Approximate values from a learned model for materials that may not exist (not simulated directly).

Task: estimate the ML-r²SCAN+rVV10 result for Rh(111) (Fm$\bar{3}$m)/CuInSe$_2$(101) (I$\bar{4}$2d).
Answer: shortest distance across 2.4 Å

Q: What does ML-r²SCAN+rVV10 give for Fd-3m NdPt2(110) on P212121 As2O5(100)?
A: The shortest distance across is 2.1 Å.

Q: What does ML-r²SCAN+rVV10 give for CaMnO$_3$(010) (Pnma)/ZrO$_2$(111) (Fm$\bar{3}$m)?
A: The shortest distance across is 1.9 Å.

Q: What does ML-r²SCAN+rVV10 give for Ba$_2$ZnN$_2$(110) (I4/mmm)/CdS(110) (F$\bar{4}$3m)?
A: The shortest distance across is 2.3 Å.

Task: estimate the ML-r²SCAN+rVV10 result for Fm-3m SrO(100) on I4/mcm SrS2(100).
Answer: shortest distance across 2.5 Å

Task: estimate the ML-r²SCAN+rVV10 result for P21/c Pb2O3(10-1) on C2/m AlNbO4(001).
Answer: shortest distance across 1.9 Å

Task: estimate the ML-r²SCAN+rVV10 result for RbCl(100) (Fm$\bar{3}$m)/RbBr(100) (Fm$\bar{3}$m), lattice match 2.
Answer: shortest distance across 3.3 Å

Q: What does ML-r²SCAN+rVV10 give for Pd$_3$Sn(100) (Pm$\bar{3}$m)/Co$_3$O$_4$(100) (Fd$\bar{3}$m)?
A: The shortest distance across is 2.1 Å.

Task: estimate the ML-r²SCAN+rVV10 result for Bi$_4$O$_7$(010) (P$\bar{1}$)/PrMg$_2$(111) (Fd$\bar{3}$m).
Answer: shortest distance across 2.0 Å

Q: What does ML-r²SCAN+rVV10 give for Fm-3m YP(100) on Fm-3m Li2S(110), fit 3?
A: The shortest distance across is 2.6 Å.

Task: estimate the ML-r²SCAN+rVV10 result for CaMg$_2$N$_2$(10$\bar{1}$1) (P$\bar{3}$m1)/Si(111) (Fd$\bar{3}$m).
Answer: shortest distance across 1.7 Å

Task: estimate the ML-r²SCAN+rVV10 result for RuSb$_2$(110) (Pnnm)/Al$_2$O$_3$(100) (C2/m).
Answer: shortest distance across 3.2 Å

Task: estimate the ML-r²SCAN+rVV10 result for Cu$_3$Au(100) (Pm$\bar{3}$m)/PbSe(111) (Fm$\bar{3}$m).
Answer: shortest distance across 2.5 Å

Task: estimate the ML-r²SCAN+rVV10 result for P3221 SiO2(10-11) on P21/m ZrS3(001).
Answer: shortest distance across 2.0 Å

Q: What does ML-r²SCAN+rVV10 give for TiN(100) (Fm$\bar{3}$m)/GaN(0001)A (P6$_3$mc)?
A: The shortest distance across is 1.9 Å.

Q: What does ML-r²SCAN+rVV10 give for Sn(100) (I4$_1$/amd)/MgIn$_2$S$_4$(100) (Fd$\bar{3}$m)?
A: The shortest distance across is 2.6 Å.

Task: estimate the ML-r²SCAN+rVV10 result for ThP(100) (Fm$\bar{3}$m)/MgTiO$_3$(10$\bar{1}$4) (R$\bar{3}$).
Answer: shortest distance across 2.3 Å

Q: What does ML-r²SCAN+rVV10 give for AuSn$_4$(010) (Ccce)/La$_2$Si$_2$O$_7$(100) (P2$_1$/c)?
A: The shortest distance across is 2.2 Å.

Task: estimate the ML-r²SCAN+rVV10 result for NbRh$_3$(111) (Pm$\bar{3}$m)/GeSe(100) (Pnma).
Answer: shortest distance across 2.4 Å

Task: estimate the ML-r²SCAN+rVV10 result for Ti(0001) (P6$_3$/mmc)/Pb$_2$ZrTiO$_6$(110) (I4mm) [perovskite (100)].
Answer: shortest distance across 2.0 Å

Q: What does ML-r²SCAN+rVV10 give for ScB$_2$(10$\bar{1}$1) (P6/mmm)/TiAlN$_2$(001) (P4/mmm) [rock salt (100)]?
A: The shortest distance across is 2.0 Å.

Q: What does ML-r²SCAN+rVV10 give for Al$_2$O$_3$(0001) (R$\bar{3}$c)/Pr$_2$O$_2$S(0001) (P$\bar{3}$m1)?
A: The shortest distance across is 1.8 Å.

Task: estimate the ML-r²SCAN+rVV10 result for P-3m1 ZrSe2(0001) on Pn-3m Cu2O(110).
Answer: shortest distance across 2.3 Å

Q: What does ML-r²SCAN+rVV10 give for Mo$_3$Te$_4$(10$\bar{1}$1) (R$\bar{3}$)/ThOS(001) (P4/nmm)?
A: The shortest distance across is 2.7 Å.

Q: What does ML-r²SCAN+rVV10 give for Rb$_3$AuO(100) (Pm$\bar{3}$m)/Co$_2$FeAl(110) (Fm$\bar{3}$m), lattice match 3?
A: The shortest distance across is 2.0 Å.

Task: estimate the ML-r²SCAN+rVV10 result for I4/mmm Sr2ZnN2(001) on P-4m2 Ga2AsP(100) [zincblende (110)].
Answer: shortest distance across 2.5 Å

Task: estimate the ML-r²SCAN+rVV10 result for R-3c ScBO3(10-11) on P63/mmc WSe2(0001).
Answer: shortest distance across 2.9 Å

Q: What does ML-r²SCAN+rVV10 give for Cmcm BaZnOS(010) on R-3c Ga2O3(0001)?
A: The shortest distance across is 2.4 Å.

Q: What does ML-r²SCAN+rVV10 give for KI(110) (Fm$\bar{3}$m)/MnAs(10$\bar{1}$1) (P6$_3$/mmc), lattice match 3?
A: The shortest distance across is 2.9 Å.

Q: What does ML-r²SCAN+rVV10 give for P42/mnm SnO2(100) on F-43m BeSe(110)?
A: The shortest distance across is 1.5 Å.

Q: What does ML-r²SCAN+rVV10 give for Fd-3m NdMg2(110) on Pnma YScO3(110)?
A: The shortest distance across is 2.0 Å.

Task: estimate the ML-r²SCAN+rVV10 result for RuSi(100) (P2$_1$3)/Y$_2$Ge$_2$O$_7$(001) (P4$_3$2$_1$2).
Answer: shortest distance across 1.7 Å